crystal & theory & remark & electron barrier [eV] \\
\hline
a-Mg$_{2}$Ta$_{2}$O$_{7}$ in contact with SiGe & ML-r2SCAN with hybrid band edges & a learned potential made the glass; this method failed a lab check & 1.7 \\
a-SiO$_{0.44}$N$_{1.04}$ in contact with GaP & ML-r2SCAN with hybrid band edges & a learned potential made the glass; this method failed a lab check & 2.3 \\
a-B$_{0.8}$Sc$_{0.2}$O$_{1.5}$ in contact with single-layer WSe$_{2}$ & ML-r2SCAN with hybrid band edges & a learned potential made the glass; this method failed a lab check & 2.3 \\
a-Sc$_{0.8}$Si$_{0.2}$O$_{0.64}$N$_{0.64}$ in contact with InGaAs$_{2}$ & ML-r2SCAN with hybrid band edges & a learned potential made the glass; this method failed a lab check & 2.2 \\
a-ErPrO$_{3}$ in contact with InGaAs$_{2}$ & ML-r2SCAN with hybrid band edges & a learned potential made the glass; this method failed a lab check; 4f levels left out & 2.6 \\
a-Dy$_{0.6}$Mg$_{0.4}$O$_{1.37}$Br$_{0.15}$ in contact with GaN & ML-r2SCAN with hybrid band edges & a learned potential made the glass; this method failed a lab check; 4f levels left out & 1.3 \\
a-Ge$_{0.9}$Ca$_{0.1}$O$_{1.9}$ in contact with GaN & ML-r2SCAN with hybrid band edges & a learned potential made the glass; this method failed a lab check & 1.0 \\
a-Al$_{0.8}$Nd$_{0.2}$O$_{0.91}$N$_{0.39}$ in contact with 4H-SiC & ML-r2SCAN with hybrid band edges & a learned potential made the glass; this method failed a lab check; 4f levels left out & 0.6 \\
a-Hf$_{0.6}$B$_{0.4}$O$_{1.8}$ in contact with GaN & ML-r2SCAN with hybrid band edges & a learned potential made the glass; this method failed a lab check & 2.6 \\
amorphous Ca0.7Si0.3S1.3 on monolayer WS2 & ML-r2SCAN with hybrid band edges & a learned potential made the glass; this method failed a lab check & 2.3 \\
a-Hf$_{0.9}$N$_{0.1}$O$_{2.05}$ in contact with AlGaAs$_{2}$ & ML-r2SCAN with hybrid band edges & a learned potential made the glass; this method failed a lab check & 1.2 \\
a-Hf$_{0.7}$Ga$_{0.3}$O$_{1.85}$ in contact with InAlAs$_{2}$ & ML-r2SCAN with hybrid band edges & a learned potential made the glass; this method failed a lab check & 1.5 \\
a-Ge$_{0.9}$Dy$_{0.1}$O$_{1.95}$ in contact with GaN & ML-r2SCAN with hybrid band edges & a learned potential made the glass; this method failed a lab check; 4f levels left out & 1.0 \\
amorphous In0.7Ga0.3O1.65 on GaN & ML-r2SCAN with hybrid band edges & a learned potential made the glass; this method failed a lab check & -1.2 \\
a-Zn$_{0.8}$Ti$_{0.2}$Te$_{0.87}$N$_{0.22}$ in contact with GaN & ML-r2SCAN with hybrid band edges & a learned potential made the glass; this method failed a lab check & 1.0 \\
amorphous Hf0.6In0.4O1.8 on 4H-SiC & ML-r2SCAN with hybrid band edges & a learned potential made the glass; this method failed a lab check & -0.7 \\
a-Sc$_{0.7}$Y$_{0.3}$O$_{0.91}$N$_{0.39}$ in contact with single-layer WSe$_{2}$ & ML-r2SCAN with hybrid band edges & a learned potential made the glass; this method failed a lab check & 2.2 \\
amorphous Hf0.9Ho0.1O1.95 on monolayer MoS2 & ML-r2SCAN with hybrid band edges & a learned potential made the glass; this method failed a lab check; 4f levels left out & 2.5 \\
a-Ta$_{0.7}$Si$_{0.3}$O$_{1.43}$N$_{0.61}$ in contact with Ga$_{2}$AsP & ML-r2SCAN with hybrid band edges & a learned potential made the glass; this method failed a lab check & 0.6 \\
a-Ti$_{0.6}$Tb$_{0.4}$O$_{1.8}$ in contact with GaN & ML-r2SCAN with hybrid band edges & a learned potential made the glass; this method failed a lab check; 4f levels left out & 1.0 \\
a-B$_{0.6}$Al$_{0.4}$O$_{1.5}$ in contact with GaAs & ML-r2SCAN with hybrid band edges & a learned potential made the glass; this method failed a lab check & 3.6 \\
a-La$_{0.7}$Al$_{0.3}$O$_{1.5}$ in contact with single-layer MoS$_{2}$ & ML-r2SCAN with hybrid band edges & a learned potential made the glass; this method failed a lab check & 3.7 \\
a-Al$_{0.9}$Tm$_{0.1}$O$_{1.5}$ in contact with GaN & ML-r2SCAN with hybrid band edges & a learned potential made the glass; this method failed a lab check; 4f levels left out & 2.5 \\
a-Zn$_{0.9}$Si$_{0.1}$O$_{1.1}$ in contact with single-layer MoS$_{2}$ & ML-r2SCAN with hybrid band edges & a learned potential made the glass; this method failed a lab check & 0.8 \\